About these data: all values are estimated by a machine-learned model of the named method and are neither calculated nor measured. Some random noise has been added.

The ML-r2SCAN+rVV10 prediction for the work of separation after relaxation of the Rh(111)/rutile-type MgF2(101) junction incorporating 12.8 atoms of Cl per square nanometre (remark: this method failed a lab check: a work of adhesion's change between two substrates) is 0.43 J/m2.
At the ML-HSE06 level, the pair binding energy for an interstitial B atom directly beside substitutional Au on the Y site in Y2O3 (Ia-3) (remark: all defects neutral) is 6.3 eV.
The short answer is that the ML-r2SCAN+rVV10 work of adhesion (energy per area to part the interface into relaxed surfaces, leaving the impurity where the energy is lower) for the Ir(111)/tetragonal zirconia-type ZrO2(101) interface after the addition of B at a coverage of 1/4 ML (remark: this method failed a lab check: a work of adhesion's change between two substrates) is about 2.0 J/m2.
Method: ML-r2SCAN; property: relaxed work of adhesion; structure: Fe2P-type Pd2Si(10-11) coated with Sn(100), with 6.3 atoms/nm² of Cl at the boundary (remark: not checked against measurements); value: 0.3 J/m².
Going by ML-HSE06, the binding energy (neutral pair relative to its separate neutral parts, positive if bound) for a complex of substitutional Nb on the Si site and a single Sc atom replacing Ge at nearest-neighbour separation in SiGe, ordered as zinc blende (the real alloy is random) should be 3.2 eV.
The predicted relaxed separation energy per unit area for a layer of Sb(0001) on a substrate of Nb-ended aluminium diboride-type NbB2(0001) with 4.6e14 atoms/cm² of Cr sandwiched between them (remark: this method has passed no lab check, and failed one on pairs that react), using ML-r2SCAN+rVV10, is 2.68 J/m².
As for Al at an interstitial site sitting between the V3Ge (relaxed from COD 1538974) film and the SiGe(110) surface (remark: an idealized interface), the best-site segregation energy with ML-r2SCAN comes out at about -2.6 eV.
Going by ML-HSE06, the defect-pair binding energy (all species neutral, positive for attraction) for a pair of adjacent defects in Si comprising the Hf interstitial and Ge on the Si sublattice should be 0.2 eV.
Within the ML-r2SCAN approximation, the segregation energy for the Mg-on-Ge substitution located at the Ge(001)/WSi2 (MoSi2 type) boundary (remark: an idealized interface) takes the value about -2.3 eV.
